Calculated results with some random noise added

A nearest-neighbor pair of a vacant O site and Li substituting for Be in wurtzite BeO was studied in approximate HSE06 (remark: Li_Be–v_O(-3) is lower with its parts further apart), where its thermodynamic charge transition level (-1/-3) from the valence band equals 8.98 eV.

Ca on Al's site next to Ga on Al's site in alpha-Al2O3 (R-3c) was studied in approximate HSE06 (remark: some electrons of Ca_Al–Ga_Al(-3) may be the host's own), where its transition level above valence band (-1/-3) equals 7.66 eV.

Within approximate r2SCAN, mobile interstitial In with charge +1 in bulk hexagonal BN is found to have a migration barrier (within the (0 0 1) plane) of 0.07 eV.

Within approximate HSE06, the Mg_Ga-V_Ga pair in wurtzite GaN (P63mc) (remark: the host may rearrange around Mg_Ga–v_Ga(0); Mg_Ga–v_Ga can rearrange into a lower defect) is found to have a complex binding energy for total charge 0 of 0.67 eV.

Within approximate HSE06, interstitial H and La on the Hf sublattice side by side in zircon-type HfSiO4 is found to have a binding energy (positive if they attract) (La_Hf(-1) + H_i(-1) → La_Hf–H_i(-2)) of -0.07 eV.

S substituting for O beside Ga substituting for Si in alpha-quartz SiO2 (P3221) was studied in approximate HSE06, where its 0/-1 level, VBM-referenced equals 3.01 eV.

Within approximate HSE06, Ca on Hf's site next to Si on Hf's site in monoclinic HfO2 (P21/c) (remark: the host may rearrange around Ca_Hf–Si_Hf(0); the host may rearrange around Ca_Hf(0)) is found to have a neutral binding energy of 1.41 eV.

The Ca_Al-V_Al complex in w-AlN was studied in approximate HSE06 (remark: the host may rearrange around Ca_Al–v_Al(0); Ca_Al–v_Al can rearrange into a lower defect; v_Al can rearrange into a lower defect), where its binding energy of the neutral pair equals 1.25 eV.